Rough figures, taken from calculations and perturbed at random

* monoclinic HfO2 (space group P21/c), Mg_Hf-Sn_Hf pair: approximate HSE06 (remark: the host may rearrange around Mg_Hf–Sn_Hf(+2); the host may rearrange around Mg_Hf(+1)) pair binding energy (Mg_Hf(+1) + Sn_Hf(+1) → Mg_Hf–Sn_Hf(+2)) 0.11 eV
* wurtzite ZnO (space group P63mc), nearest-neighbor pair of Ga in place of one Zn atom and Cu on the Zn site: approximate HSE06 binding energy for all-neutral constituents 0.45 eV
* hexagonal La2O3 (space group P-3m1), complex of an Y atom occupying a La site and a H_i interstitial: approximate HSE06 binding energy (positive if they attract) (between neutral defects) -0.11 eV
* zinc-blende GaAs (space group F-43m), As occupying one Ga site paired with a vacancy left by a missing Ga atom at nearest-neighbour distance: approximate HSE06 (remark: As_Ga–v_Ga can rearrange into a lower defect; v_Ga can rearrange into a lower defect) binding energy (positive if they attract) (As_Ga(+2) + v_Ga(-2) → As_Ga–v_Ga(0)) 1.78 eV
* zinc-blende InP (space group F-43m), complex of the Se_P substitutional defect and S substituting for P at nearest-neighbour separation: approximate HSE06 pair binding energy for a Fermi level at the valence band's top 0.01 eV
* beta-Ga2O3 (space group C2/m), Ca at a site normally held by Ga with Mg on the Ga sublattice as its nearest neighbour: approximate HSE06 (remark: the host may rearrange around Ca_Ga–Mg_Ga(+1)) fixed-charge binding energy for Ca_Ga(+1) + Mg_Ga(0) → Ca_Ga–Mg_Ga(+1) 0.12 eV
* bulk 2H-WSe2, V_Se-V_W pair: approximate HSE06 (remark: the host may rearrange around v_Se–v_W(-2)) complex binding energy, v_Se(0) + v_W(-2) → v_Se–v_W(-2) 1.95 eV
* wurtzite GaN (space group P63mc), nearest-neighbor pair of In in place of one Ga atom and an Al atom occupying a Ga site: approximate HSE06 binding energy (positive if they attract) (between neutral defects) 0.32 eV
* α-Al2O3 (space group R-3c), Zn on the Al site beside a C_O substitution: approximate HSE06 fixed-charge binding energy (q = +2) 1.9 eV
* β-Si3N4, Ge substituting for Si directly beside a single P atom replacing Si: approximate HSE06 (remark: Ge_Si–P_Si(-3) has rearranged away from the named sites; some electrons of Ge_Si–P_Si(-3) may be the host's own) energy lowering upon pairing, Ge_Si(-2) + P_Si(-1) → Ge_Si–P_Si(-3) -0.37 eV
* rutile SnO2, substitutional Nb on the Sn site with a single N atom replacing O as its nearest neighbour: approximate HSE06 (remark: N_O–Nb_Sn(+6) may not be converged; the host may rearrange around N_O–Nb_Sn(+6); N_O(+5) can rearrange into a lower defect; N_O(+5) may not be converged; the host may rearrange around N_O(+5)) reaction energy gain for N_O(+5) + Nb_Sn(+1) → N_O–Nb_Sn(+6) -0.65 eV
* wurtzite AlN (space group P63mc), Hf_Al substitution next to substitutional yttrium on the aluminum sublattice: approximate HSE06 E_B (neutral) 0.44 eV
* monoclinic ZrO2 (space group P21/c), empty Zr lattice site in the first coordination shell of Hf on the Zr sublattice: approximate HSE06 (remark: the host may rearrange around Hf_Zr–v_Zr(-1); Hf_Zr–v_Zr can rearrange into a lower defect; the host may rearrange around v_Zr(-1); v_Zr can rearrange into a lower defect) charge-conserving binding energy for Hf_Zr(0) + v_Zr(-1) → Hf_Zr–v_Zr(-1) 0.15 eV
* bromellite (BeO), single O vacancy paired with a single Be vacancy at nearest-neighbour distance: approximate HSE06 binding energy (positive if they attract) (between neutral defects) 7.85 eV
* cubic BN, beryllium atom occupying a boron site paired with a missing boron atom: approximate HSE06 (remark: Be_B–v_B can rearrange into a lower defect) E_B (neutral) 0.84 eV
* Si2N2O (space group Cmc21), O vacancy paired with interstitial H: approximate HSE06 binding energy when E_F lies at the conduction band's bottom -0.15 eV